Surrogate-model predictions

Migration of the F_{O}–V_{O} pair in tetragonal SrTiO3 (STO) (I4/mcm) (tetragonal, 1+ charge state) was studied in estimated HSE06 hybrid DFT, where its migration barrier equals 1.87 eV. Within ML-HSE06 hybrid DFT, migration of the C_{O}–V_{O} pair in monoclinic Ga2O3 (gallium(III) oxide) (C2/m) (β-phase, 2- charge state) is found to have a migration barrier of 3.55 eV.